These calculated values have been blurred a little, so none is exact

polar orthorhombic HfO2, vacancy on the O site by approximate HSE06 => depth of the -1/-2 level below the CBM 0.63 eV